{"compound": "a-(SiO2)0.857(P2O5)0.057(La2O3)0.051(Al2O3)0.034", "method": "ML-r2SCAN+rVV10", "remark": "a learned potential made the glass", "density (d) [g/cm^3]": 2.67}
{"compound": "a-Ge0.92B0.08O1.26N0.47", "method": "ML-r2SCAN+rVV10", "remark": "a learned potential made the glass", "density (d) [g/cm^3]": 4.07}
{"compound": "a-ZrO2–SnO2 (77 mol% ZrO2, 23 mol% SnO2)", "method": "ML-r2SCAN+rVV10", "remark": "a learned potential made the glass", "density (d) [g/cm^3]": 5.73}
{"compound": "a-In10As61Se29 (at.%)", "method": "ML-r2SCAN+rVV10", "remark": "a learned potential made the glass", "density (d) [g/cm^3]": 4.93}
{"compound": "a-(TiO2)0.55(SiO2)0.45", "method": "ML-r2SCAN+rVV10", "remark": "a learned potential made the glass", "density (d) [g/cm^3]": 2.97}
{"compound": "amorphous Si40Sr46Se14", "method": "ML-r2SCAN+rVV10", "remark": "a learned potential made the glass", "density (d) [g/cm^3]": 3.58}
{"compound": "amorphous Co64Nb17P19", "method": "ML-r2SCAN meta-GGA", "remark": "a learned potential made the glass", "density (d) [g/cm^3]": 8.26}
{"compound": "a-Sb70S30", "method": "ML-r2SCAN+rVV10", "remark": "a learned potential made the glass", "density (d) [g/cm^3]": 5.27}
{"compound": "amorphous La83Co17 oxide", "method": "ML-r2SCAN+rVV10", "remark": "a learned potential made the glass", "density (d) [g/cm^3]": 6.18}
{"compound": "a-(HfO2)0.435(TiO2)0.388(Nb2O5)0.176", "method": "ML-r2SCAN+rVV10", "remark": "a learned potential made the glass", "density (d) [g/cm^3]": 6.09}
{"compound": "a-(ZnO)0.925(Ga2O3)0.075", "method": "ML-r2SCAN+rVV10", "remark": "a learned potential made the glass", "density (d) [g/cm^3]": 5.44}
{"compound": "a-(MgO)0.93(SiO2)0.07", "method": "ML-r2SCAN+rVV10", "remark": "a learned potential made the glass", "density (d) [g/cm^3]": 2.92}